Estimated by a model fitted to DFT

| Crystal | Theory | Remark | Result |
|---|---|---|---|
| Cmcm HfGe2 (010)/Im-3 IrAs3 (100) | ML-r²SCAN+rVV10 | this method failed a lab check: work of separation | interface separation energy 2.06 J/m^2 |
| P63mc BeO(0001)A on R-3m KLaTe2(0001) | ML-r²SCAN+rVV10 | - | interface separation energy 0.47 J/m^2 |
| I41md NbAs (001)/Pm-3m CoGa (111) | ML-r²SCAN+rVV10 | - | interface separation energy 5.06 J/m^2 |
| Si-terminated Ti3SiC2 (0001)–Ga (010) interface | ML-r²SCAN+rVV10 | this method has passed no lab check, and failed one on pairs that react | work of interfacial separation per unit area 2.12 J/m^2 |
| Pm-3m VTc(100) on I41md NbP(101) | ML-r²SCAN+rVV10 | - | interface separation energy 4.74 J/m^2 |
| P63/mmc Ho (0001)/Pnnm Ti2Se (110) | ML-r²SCAN+rVV10 | - | interface separation energy 2.95 J/m^2 |
| Pm-3m Mg3NF3(100) on P213 ZrOS(100) | ML-r²SCAN+rVV10 | - | interface separation energy 1.8 J/m^2 |
| I4/mmm NbGa3 (112)/P3221 SiO2 (10-10) | ML-r²SCAN+rVV10 | this method failed a lab check: work of separation | interface separation energy 2.39 J/m^2 |
| P63/mmc Hf (0001)/P4/mmm TaRu (101) | ML-r²SCAN+rVV10 | - | interface separation energy 4.44 J/m^2 |
| P213 PtAl(111) on R-3m Bi2Te3(0001) | ML-r²SCAN+rVV10 | this method failed a lab check: work of separation | interface separation energy 1.11 J/m^2 |
| P-62m Pd2Si (11-21)/R-3m HgIn (01-12) | ML-r²SCAN+rVV10 | - | interface separation energy 1.79 J/m^2 |
| Pm-3m VTc (110)/P63/mmc LiO (11-20) | ML-r²SCAN+rVV10 | this method failed a lab check: work of separation | interface separation energy 5.59 J/m^2 |
| Fd-3m ZrMo2 (100)/P42/mnm MoO2 (001) | ML-r²SCAN+rVV10 | - | interface separation energy 3.91 J/m^2 |
| R-3m GaGeTe (0001)/Pnma SrCaSn (100) | ML-r²SCAN+rVV10 | - | interface separation energy 0.53 J/m^2 |
| I4/mmm In (101)/Pm-3m Ni3Si (111) | ML-r²SCAN+rVV10 | - | interface separation energy 2.33 J/m^2 |
| P63/mmc Zr2InN(0001) on Fm-3m CoSi2(111) | ML-r²SCAN+rVV10 | - | interface separation energy 4.19 J/m^2 |
| R-3m RbHoSe2 (10-14)/P63/mmc MoTe2 (0001) | ML-r²SCAN+rVV10 | - | interface separation energy 0.31 J/m^2 |
| Fd-3m LiZn (100)/P4/mmm SrNb4O6 (001) | ML-r²SCAN+rVV10 | - | interface separation energy 1.54 J/m^2 |
| P-31m Ta2N (11-2-1)/I4/mmm K2HgO2 (110) | ML-r²SCAN+rVV10 | this method failed a lab check: work of separation | interface separation energy 2.25 J/m^2 |
| Pm-3m BaSnO3(100) on P-3m1 SrZn2P2(10-11) | ML-r²SCAN+rVV10 | - | interface separation energy 1.43 J/m^2 |
| P6/mmm ZrB2(10-11) on Fm-3m CoSi2(110) | ML-r²SCAN+rVV10 | - | interface separation energy 3.58 J/m^2 |
| F-43m VFeSb(110) on Pnnm InS(100) | ML-r²SCAN+rVV10 | - | interface separation energy 1.69 J/m^2 |
| P6322 Ni3N(10-11) on C2/m TaSb2(10-1) | ML-r²SCAN+rVV10 | - | interface separation energy 2.79 J/m^2 |
| Imma Ca3GeO (121)/P63mc BeO (10-10) | ML-r²SCAN+rVV10 | - | interface separation energy 0.79 J/m^2 |